Surrogate-model predictions

{"formula": "Pm-3m TbZn(110)/Pa-3 PdAs2(100)", "xc": "estimated r2SCAN+rVV10", "W_sep [J m⁻²]": 2.5}
{"formula": "Pm-3m FeNi3(110)/I41/a SrMoO4(112)", "xc": "estimated r2SCAN+rVV10", "remark": "this method failed a lab check: work of separation", "W_sep [J m⁻²]": 1.2}
{"formula": "Fm-3m NaF(100) on I-43d Sc4C3(100)", "xc": "estimated r2SCAN+rVV10", "W_sep [J m⁻²]": 1.1}
{"formula": "P42/mnm IrO2(110)/P-6m2 MoC(10-10)", "xc": "estimated r2SCAN+rVV10", "W_sep [J m⁻²]": 2.7}
{"formula": "I4/mcm AgAuF4(112)/Pnma YCuS2(001)", "xc": "estimated r2SCAN+rVV10", "W_sep [J m⁻²]": 0.8}
{"formula": "Ca(111) bonded to ZrN(110)", "xc": "estimated r2SCAN+rVV10", "remark": "this method has passed no lab check, and failed one on pairs that react", "W_sep [J m⁻²]": 2.4}
{"formula": "I4/mmm ZrAl3(001) on P42/mnm CoF2(110)", "xc": "estimated r2SCAN+rVV10", "remark": "this method failed a lab check: work of separation", "W_sep [J m⁻²]": 1.4}
{"formula": "Fd-3m YNi2(100) on R-3m PdCoO2(01-15)", "xc": "estimated r2SCAN+rVV10", "W_sep [J m⁻²]": 3.6}
{"formula": "I4/mmm WSi2(101)/P4/nmm BaZrN2(001)", "xc": "estimated r2SCAN+rVV10", "remark": "this method failed a lab check: work of separation", "W_sep [J m⁻²]": 1.6}
{"formula": "Cmcm TiSi2(010) on P-6m2 WC(10-10)", "xc": "estimated r2SCAN+rVV10", "W_sep [J m⁻²]": 4}
{"formula": "Im-3m K(110)/Pm-3m LaB6(111)", "xc": "estimated r2SCAN+rVV10", "W_sep [J m⁻²]": 0.8}
{"formula": "P4/nmm PrOI(001)/I4/mmm Ba2ZnN2(101)", "xc": "estimated r2SCAN+rVV10", "W_sep [J m⁻²]": 0.3}
{"formula": "P63/mcm Nb5N6(0001)/Fm-3m PbTe(110)", "xc": "estimated r2SCAN+rVV10", "remark": "this method failed a lab check: work of separation", "W_sep [J m⁻²]": 1.4}
{"formula": "Pm-3m VRh3(111)/Pnnm FeSe2(010)", "xc": "estimated r2SCAN+rVV10", "remark": "this method failed a lab check: work of separation", "W_sep [J m⁻²]": 2.5}
{"formula": "NiAl(110) bonded to corundum-structured In2O3(01−12)", "xc": "estimated r2SCAN+rVV10", "remark": "this method failed a lab check: a work of adhesion's change between two substrates", "W_sep [J m⁻²]": 2}
{"formula": "I4/m CsAgO(110) on R-3m Ba3V2O8(01-15)", "xc": "estimated r2SCAN+rVV10", "W_sep [J m⁻²]": 0.5}
{"formula": "P4/nmm ZrS(001)/I41/a BaMoO4(101)", "xc": "estimated r2SCAN+rVV10", "remark": "this method failed a lab check: work of separation", "W_sep [J m⁻²]": 0.6}
{"formula": "CoAl(110) on Nb2C(01−12) (anti-CdI2 structure)", "xc": "estimated r2SCAN+rVV10", "remark": "this method has passed no lab check, and failed one on pairs that react", "W_sep [J m⁻²]": 3.3}
{"formula": "Fd-3m Ti2C(111) on R-3m PtTe(0001)", "xc": "estimated r2SCAN+rVV10", "W_sep [J m⁻²]": 2.8}
{"formula": "P-3m1 Ge2Sb2Te5(0001)/P63/mmc Li3P(10-10)", "xc": "estimated r2SCAN+rVV10", "W_sep [J m⁻²]": 0.4}
{"formula": "Pm-3m YAg(110)/Fd-3m HfMo2(111)", "xc": "estimated r2SCAN+rVV10", "W_sep [J m⁻²]": 3.4}
{"formula": "I4/mmm MoSi2(110) on P63/mmc Tm(0001)", "xc": "estimated r2SCAN+rVV10", "W_sep [J m⁻²]": 3.7}
{"formula": "Ca(111) bonded to Ta2B(101)", "xc": "estimated r2SCAN+rVV10", "remark": "this method has passed no lab check, and failed one on pairs that react", "W_sep [J m⁻²]": 2.3}
{"formula": "Fd-3m LiZn(111) on Pnma Cd2GeAs4(100)", "xc": "estimated r2SCAN+rVV10", "remark": "this method failed a lab check: work of separation", "W_sep [J m⁻²]": 1.2}
{"formula": "Be(0001) on LaGaO3(120) (orthorhombic perovskite structure)", "xc": "estimated r2SCAN+rVV10", "remark": "this method failed a lab check: a work of adhesion's change between two substrates", "W_sep [J m⁻²]": 1.5}
{"formula": "P63/mmc RhTe(10-10)/Pnma SrZnO2(001)", "xc": "estimated r2SCAN+rVV10", "remark": "this method failed a lab check: work of separation", "W_sep [J m⁻²]": 0.7}
{"formula": "Pnma IrGe(001)/Fm-3m PbS(111)", "xc": "estimated r2SCAN+rVV10", "remark": "this method failed a lab check: work of separation", "W_sep [J m⁻²]": 0.9}
{"formula": "Fm-3m LaTe(100)/I41md NbAs(001)", "xc": "estimated r2SCAN+rVV10", "W_sep [J m⁻²]": 2.1}
{"formula": "Pnma SrCO3(001) on Cmc21 Ge2ON2(100)", "xc": "estimated r2SCAN+rVV10", "W_sep [J m⁻²]": 1.6}
{"formula": "P6/mmm LaGa2(10-11)/Pm-3m LaPd3(111)", "xc": "estimated r2SCAN+rVV10", "W_sep [J m⁻²]": 2.1}
{"formula": "Cmc21 BaZnF4(010)/I4/mmm Ba2PbO4(001)", "xc": "estimated r2SCAN+rVV10", "W_sep [J m⁻²]": 0.8}
{"formula": "Fm-3m AgBr(100) on Cmcm Sr3Sn2O7(100)", "xc": "estimated r2SCAN+rVV10", "W_sep [J m⁻²]": 1}